Estimated by a model fitted to DFT

Q: What does ML-predicted r2SCAN+rVV10 give for Pm$\bar{3}$m MgAu(111) on a Pm$\bar{3}$m LaPb$_3$(111) substrate?
A: The work of separation is 1.52 J/m².

Q: What does ML-predicted r2SCAN+rVV10 give for Fd$\bar{3}$m MgCu$_2$(111) on a Fm$\bar{3}$m GdSb(100) substrate?
A: The work of separation is 1.87 J/m².

Task: estimate the ML-predicted r2SCAN+rVV10 result for P6$_3$mc ZnO(10$\bar{1}$0) on a Pm$\bar{3}$m K$_3$OI(100) substrate.
Answer: work of separation 1.62 J/m²

Q: What does ML-predicted r2SCAN+rVV10 give for Cmme Pb$_2$OClF(010) on a F$\bar{4}$3m CdS(100) substrate?
A: The work of separation is 1.14 J/m².

Task: estimate the ML-predicted r2SCAN+rVV10 result for Mo(110) on YTaO4(010) (M′-fergusonite structure) (remark: this method failed a lab check: a work of adhesion's change between two substrates).
Answer: work of separation 1.44 J/m²

Q: What does ML-predicted r2SCAN+rVV10 give for Fd$\bar{3}$m Si(111) on a P6$_3$/m PrBr$_3$(10$\bar{1}$0) substrate?
A: The work of separation is 0.5 J/m².

Q: What does ML-predicted r2SCAN+rVV10 give for P6$_3$/mmc Hf(10$\bar{1}$0) on a Pm$\bar{3}$m ScPt$_3$(100) substrate?
A: The work of separation is 5.31 J/m².

Q: What does ML-predicted r2SCAN+rVV10 give for Ti-terminated Ti$_2$AlN(0001) covered by Ca(111) (remark: this method has passed no lab check, and failed one on pairs that react)?
A: The work of separation is 2.41 J/m².

Task: estimate the ML-predicted r2SCAN+rVV10 result for I4/mcm Ta$_2$B(001) on a Pm$\bar{3}$m LuMg(100) substrate.
Answer: work of separation 3.4 J/m²

Q: What does ML-predicted r2SCAN+rVV10 give for P6/mmm BaAg$_5$(11$\bar{2}$1) on a R$\bar{3}$m Bi(01$\bar{1}$2) substrate?
A: The work of separation is 1.14 J/m².

Q: What does ML-predicted r2SCAN+rVV10 give for P-6m2 WN(0001) on P63/mmc BN(0001) (remark: this method failed a lab check: work of separation)?
A: The work of separation is 0.8 J/m².

Task: estimate the ML-predicted r2SCAN+rVV10 result for Pnma SrHfO3(010) on Pa-3 PtAs2(100).
Answer: work of separation 1.13 J/m²

Task: estimate the ML-predicted r2SCAN+rVV10 result for Im-3m W(100) on Immm Ti3B4(001).
Answer: work of separation 7.19 J/m²

Q: What does ML-predicted r2SCAN+rVV10 give for F$\bar{4}$3m BeS(100) on a P4$_2$/mnm SnO$_2$(100) substrate?
A: The work of separation is 2.06 J/m².

Task: estimate the ML-predicted r2SCAN+rVV10 result for Pmmn CuTe(001) on P4/mbm Hf3Ge2(110).
Answer: work of separation 1.46 J/m²

Task: estimate the ML-predicted r2SCAN+rVV10 result for P$\bar{3}$m1 Sc$_2$C(0001) on a Fm$\bar{3}$m Rb$_2$O(111) substrate (remark: this method failed a lab check: work of separation).
Answer: work of separation 0.5 J/m²

Q: What does ML-predicted r2SCAN+rVV10 give for P4$_2$/mnm RuO$_2$(100) on a Pmn2$_1$ Ag$_3$PS$_4$(100) substrate (remark: this method failed a lab check: work of separation)?
A: The work of separation is 0.74 J/m².

Q: What does ML-predicted r2SCAN+rVV10 give for Fd$\bar{3}$m SrPd$_2$(100) on a P2$_1$3 CoSi(100) substrate?
A: The work of separation is 2.55 J/m².

Task: estimate the ML-predicted r2SCAN+rVV10 result for P42/mnm CoGa3(100) on I-42d AgGaSe2(101) (remark: this method failed a lab check: work of separation).
Answer: work of separation 1.28 J/m²

Q: What does ML-predicted r2SCAN+rVV10 give for P6$_3$/mcm Zr$_5$Al$_3$C(0001) on a P4/nmm LaOF(101) substrate (remark: this method failed a lab check: work of separation)?
A: The work of separation is 1.45 J/m².

Q: What does ML-predicted r2SCAN+rVV10 give for P4/mmm CoPt(100) on a Fd$\bar{3}$m La$_2$Hf$_2$O$_7$(110) substrate (remark: this method failed a lab check: work of separation)?
A: The work of separation is 1.27 J/m².

Q: What does ML-predicted r2SCAN+rVV10 give for Pm$\bar{3}$m CuAu$_3$(100) on a Pa$\bar{3}$ CuS$_2$(100) substrate?
A: The work of separation is 1.62 J/m².

Q: What does ML-predicted r2SCAN+rVV10 give for Pnma Cr$_3$C$_2$(001) on an I4$_1$/a SrZnF$_4$(001) substrate (remark: this method failed a lab check: work of separation)?
A: The work of separation is 1.36 J/m².

Task: estimate the ML-predicted r2SCAN+rVV10 result for Fm$\bar{3}$m Ir(110) on a P6/mmm YSi$_2$(10$\bar{1}$1) substrate.
Answer: work of separation 4.83 J/m²

Q: What does ML-predicted r2SCAN+rVV10 give for Fd$\bar{3}$m LuIr$_2$(110) on a Pm$\bar{3}$m TiIr$_3$(110) substrate?
A: The work of separation is 5.64 J/m².

Task: estimate the ML-predicted r2SCAN+rVV10 result for I4/mmm VNi3(112) on Immm CsS(011) (remark: this method failed a lab check: work of separation).
Answer: work of separation 1.48 J/m²

Q: What does ML-predicted r2SCAN+rVV10 give for Cmcm ZrSi$_2$(001) on a R$\bar{3}$m BaTiF$_6$(01$\bar{1}$2) substrate (remark: this method failed a lab check: work of separation)?
A: The work of separation is 0.76 J/m².

Q: What does ML-predicted r2SCAN+rVV10 give for Pbca ZnSb(010) on a P4/nmm LaSF(001) substrate?
A: The work of separation is 0.43 J/m².

Q: What does ML-predicted r2SCAN+rVV10 give for R$\bar{3}$m Bi$_4$Se$_3$(0001) on a C2/c GdNbO$_4$(010) substrate (remark: this method failed a lab check: work of separation)?
A: The work of separation is 0.3 J/m².

Q: What does ML-predicted r2SCAN+rVV10 give for Cmcm BaPd(010) on an I4/mcm CuAl$_2$(110) substrate?
A: The work of separation is 1.64 J/m².

Task: estimate the ML-predicted r2SCAN+rVV10 result for P6$_3$/mmc Ti$_3$SiC$_2$(0001) on a P6/mmm LaGa$_2$(10$\bar{1}$1) substrate.
Answer: work of separation 2.91 J/m²

Task: estimate the ML-predicted r2SCAN+rVV10 result for P21/c Sr2B2O5(001) on Ia-3 Dy2O3(110).
Answer: work of separation 2.05 J/m²